Surrogate-model predictions for possibly hypothetical materials:

[ML-r²SCAN] hexagonal Nb2ZnAl3 [P6_3/mmc], (10-11) surface: work function = 4.31 eV
[ML-r²SCAN] orthorhombic CrTa4 [Fmmm], (101) surface: work function = 4.03 eV
[ML-r²SCAN] Y3CuGa12 [P4/mmm], (101) surface: work function = 4.06 eV
[ML-PBEsol] hexagonal Sc2MoAs [P6_3/mmc], (10-10) surface: work function = 3.64 eV
[ML-r²SCAN] Dy2PbN [P63/mmc], (10-12) surface: work function = 3.08 eV
[ML-r²SCAN] tetragonal Sc4Pt3Zn [I4/mmm], (211) surface: work function = 3.41 eV
[ML-r²SCAN] rhombohedral Zr8C5N3 [R-3m], (10-14) surface: work function = 2.99 eV
[ML-PBEsol] Nb4C3 [Cmmm], (001) surface: work function = 3.69 eV
[ML-r²SCAN] orthorhombic MnNi2Pt3 [Cmmm], (151) surface: work function = 4.78 eV
[ML-r²SCAN] trigonal Ca13Zn2 [P3m1], (01-13) surface: work function = 2.89 eV
[ML-r2SCAN+rVV10] tetragonal TiSiTe [P4/ncc], (100) surface: work function = 4.89 eV
[ML-r²SCAN] LaIr3 [R-3m], (10-11) surface: work function = 2.93 eV
[ML-r²SCAN] Sm2Ho6Ta2Bi2Pt3 [P-4m2], (104) surface: work function = 3.36 eV
[ML-r²SCAN] Y2Cu3ZnGe4 [P-4m2], (112) surface: work function = 4.25 eV
[ML-r²SCAN] ScAlSi [Cmcm], (130) surface: work function = 4.12 eV
[ML-r2SCAN+rVV10] tetragonal Sr2Pt3AuBi4 [P-4m2], (001) surface: work function = 3.98 eV